Estimates from a network trained on simulations (not first-principles results).

ML-r2SCAN+rVV10 run on ZrTe5 (Cmcm), Zr and Te on each other's sites, charge: 0 finished: energy to exchange two nearby atoms = 2.59 eV
ML-r2SCAN run on Bi3Co on amorphous SiO2 (remark: a learned potential made the glass) finished: unrelaxed work of separation = 0.04 J/m²
ML-HSE06 run on HfAs8O18 (C2/c) finished: energy of formation = -1.45 eV per atom
ML-r2SCAN+rVV10 run on Al4N2Te3 (Imm2), temperature: 300 finished: mean lattice thermal conductivity with one isotope of each element at 300 K by the Boltzmann equation in r2SCAN = 14.0 W/(m K)
ML-r2SCAN+rVV10 run on lithium uranium selenide (Li6USe6) (R-3m) finished: shear modulus = 13.5 GPa
ML-r2SCAN+rVV10 with HSE06 band edges run on NbS2 contact to ML h-BN (remark: this method failed a lab check) finished: electron barrier = 3.93 eV
ML-PBEsol run on Hf18CN2 (Amm2) finished: energy of formation = -0.47 eV per atom
ML-r2SCAN run on Ag3Cr3TiTe8 (P21/c) finished: bulk modulus = 49.5 GPa
ML-HSE06 + spin-orbit coupling run on InGaSb (In fraction 0.375)/InGaSb (In fraction 0.0625) heterojunction, pseudomorphic on In0.625Al0.375Sb(001) (remark: this method failed a lab check) finished: hole barrier from the first layer into the second = -0.09 eV
ML-r2SCAN run on Cu (Fm-3m), dilute-limit Al incorporation finished: heat of solution from its element = -0.76 eV
ML-r2SCAN run on lithium calcium copper sulfide (LiCaCuS2) (P3m1), (01-11) surface finished: ionization potential = 3.89 eV
ML-r2SCAN run on Ag2Ta2O3F6(110) surface (P2_12_12_1), from the bulk band edges finished: ionization potential = 7.18 eV
ML-HSE06 run on barium zinc tin sulfide (BaZnSnS4) (Fdd2), N atom occupying a S lattice site (N(S)) (remark: further charges may be stable) finished: transition level above valence band (0/-1) = 1.21 eV
ML-HSE06 run on Ra3Al3H10Br5 (I-4) finished: estimated band gap = 4.78 eV
ML-HSEsol run on ordered In0.5Ga0.5Sb (P-4m2) (remark: without LO-TO splitting) finished: top optical phonon = 212 cm⁻¹
ML-r2SCAN+rVV10 run on amorphous Sb14Ge11S69Se6 (remark: a learned potential made the glass) finished: formation energy = -0.11 eV/atom